Rough figures, taken from calculations and perturbed at random.

Our approximate r²SCAN+rVV10 with HSE06 band edges estimate of the electron barrier from the lower sheet into the upper for a bilayer with WSSe on top of HfS$_2$ is about 1.6 eV.
Here the transition level above valence band (+5/+3) for the In-C pair (In$_{\mathrm{Hf}}$–C$_{\mathrm{O}}$) in monoclinic hafnium oxide (No. 14) (remark: the host may rearrange around C_O–In_Hf(+5)) is given by approximate DFT-r2SCAN as 2.0 eV.
Method: approximate DFT-r2SCAN; property: top of the highest hop in which the guest moves; structure: diffusion of N-site O via N vacancies in WC-type tantalum nitride; value: about 2.63 eV.
Within approximate DFT-HSE06, the binding energy (positive if they attract) (Fermi level at the valence band's top) for the vacancy-B pair (V$_{\mathrm{Si}}$–B$_{\mathrm{Si}}$) in 3C-silicon carbide (remark: B_Si–v_Si(0) can rearrange into a lower defect; B_Si–v_Si can rearrange into a lower defect; v_Si(+1) can rearrange into a lower defect; v_Si can rearrange into a lower defect) comes to 0.40 eV.
With approximate DFT-HSE06, the shift of the band offsets (Si0.75Ge0.25 less Si) for lead substituted for germanium or silicon at the interface of Si$_{0.75}$Ge$_{0.25}$ grown on Si(110) (1.19×10¹⁴ per cm²) (remark: the alloy is an ordered stand-in) is about 0.03 eV.
What does approximate DFT-HSE06 give for the migration barrier (within the (0 0 1) plane) of Ta diffusing interstitially in hexagonal lanthanum oxide (charge state +5)? about 1.9 eV.
For the segregation energy (from the interior of Si) for the Ge/Si(001) heterostructure with an interfacial Ge or Si atom replaced by Mg (0.84×10¹⁴ per cm²), the approximate DFT-r2SCAN value is about -1.00 eV.
The table lists the approximate DFT-r2SCAN upper bound on the migration barrier (in all three dimensions) for Na migration by the interstitial mechanism in ZnO (P63mc, wurtzite, charge +1) as about 1.51 eV.
We report the approximate HSE06 + spin-orbit coupling shift of the electron barrier for S for Si in plane 1 (site 1, with 2 Ge and 2 Si as neighbours) at a contact of amorphous Ti0.50(Si,Ge)0.50 on Si0.5Ge0.5, wide sample 1 as about -0.09 eV.
With the approximate r²SCAN+rVV10 with HSE06 band edges functional, the valence offset (film less substrate) for SiGe(110) [F$\bar{4}$3m] grown on Sr$_3$SiO(001) [Pnma] works out to about -0.22 eV.
In the case of SiGe(110) [F$\bar{4}$3m] grown on GeSe(001) [Pnma], the conduction offset (film less substrate) from approximate r²SCAN+rVV10 with HSE06 band edges is 0.2 eV.
The short answer is that the approximate DFT-r2SCAN energy relative to the main interface site (in place of Si, in the first atomic layer of Si) for phosphorus substituted for germanium or silicon at the interface of Si$_{0.5}$Ge$_{0.5}$ grown on Si(001) (1.69×10¹⁴ per cm²) (remark: the alloy is an ordered stand-in) is about 0.01 eV.
Estimated metastable transition level below conduction band (+1/0) for the Hf-Ge pair (Hf$_{\mathrm{Al}}$–Ge$_{\mathrm{Al}}$) in alpha-alumina (approximate DFT-HSE06): about 4.38 eV.
At the approximate DFT-HSE06 level, the energy relative to the main interface site (in place of Ge, in the interior of Ge) for Mg substituting for Ge at the interface between GaAs and the Ge(110) substrate (1.46×10¹⁴ per cm²) is 0.49 eV.
What does approximate r²SCAN+rVV10 give for the unrelaxed work of separation of ML SnSe supported on Mo(111) (remark: the sheet didn't stay whole)? 3.83 J/m².
Question: For the H-Si pair (H$_{\mathrm{i}}$–Si$_{\mathrm{Ge}}$) in α-quartz germanium dioxide (No. 152) (remark: the host may rearrange around Si_Ge–H_i(-1)), what is the metastable transition level below conduction band (0/-1) in approximate DFT-HSE06? Answer: about 1.18 eV.
With the approximate HSE06 + spin-orbit coupling functional, the hole barrier from the first layer into the second for the InAsP (81.25% P)/In$_{0.8125}$Ga$_{0.1875}$As$_{0.3125}$P$_{0.6875}$ heterojunction on InP(001) works out to 0.08 eV.
